These calculated values have been blurred a little, so none is exact

monoclinic zirconium(IV) oxide, Mn diffusing interstitially, q=+2, unpaired electrons: 3 | approximate DFT-r2SCAN (remark: If the spin changes on the way, to 5 unpaired electrons, the barrier in r2SCAN could be as low as 2.84 eV; If the spin changes on the way, to 5 unpaired electrons, the barrier in HSE06 could be as low as 2.46 eV) | [1 0 1] migration barrier: 3.12 eV
bulk 2H-tungsten(IV) sulfide, Mo diffusing interstitially, q=0 | approximate DFT-r2SCAN (remark: r2SCAN's barrier changed by -0.24 eV from the smaller supercell to the larger, so it may not be converged in the cell's size; In r2SCAN, at the lowest form or the saddle, the supercell's whole layers have slid past each other by 0.3 Å, which one atom in a real crystal can't cause, so the real barrier may differ) | energy barrier for migration within the (0 0 1) plane: 0.25 eV
ZnS in F-43m, N migration by the interstitial mechanism, zinc-blende, charge -1 | approximate DFT-HSE06 | migration barrier for 3D percolation: 1.69 eV
rhombohedral yttrium oxide fluoride, Fe diffusing interstitially, q=+1, unpaired electrons: 3 | approximate DFT-r2SCAN | energy barrier for migration within the (0 0 1) plane: 2.3 eV
zinc-blende aluminium arsenide, Ta diffusing interstitially, q=0, unpaired electrons: 1 | approximate DFT-r2SCAN (remark: The search reached its limit of time before it had tried every likely hop, so a lower path is likelier than usual; If the spin changes on the way, to 3 unpaired electrons, the barrier in r2SCAN could be as low as 2.01 eV) | migration barrier for 3D percolation: 1.82 eV
rock-salt titanium(III) nitride, S–vacancy pair moving on the N sublattice | approximate DFT-r2SCAN | migration barrier for 3D percolation: 4.26 eV
zinc-blende indium monophosphide, Ga–vacancy pair moving on the In sublattice, q=-3 | approximate DFT-r2SCAN | migration barrier for 3D percolation: 2.17 eV
ordered zinc-blende GaInAs₂, Pd diffusing interstitially, q=0 | approximate DFT-r2SCAN | energy barrier for migration within the (0 0 1) plane: 0.44 eV
garnet Y₃Al₅O₁₂, Cl–vacancy pair moving on the O sublattice, q=+3 | approximate DFT-r2SCAN | migration barrier for 3D percolation: 2.46 eV
orthorhombic disilicon dinitride oxide, B diffusing interstitially, q=-1 | approximate DFT-HSE06 | energy barrier for migration within the (0 0 1) plane: 3.43 eV
zircon-type hafnium(IV) silicate, As diffusing interstitially, q=-1 | approximate DFT-r2SCAN | [0 0 1] migration barrier: 0.57 eV
zinc-blende gallium monoarsenide, Co diffusing interstitially, q=+1, unpaired electrons: 2 | approximate DFT-HSE06 (remark: The search reached its limit of time before it had tried every likely hop, so a lower path is likelier than usual) | migration barrier for 3D percolation: 0.3 eV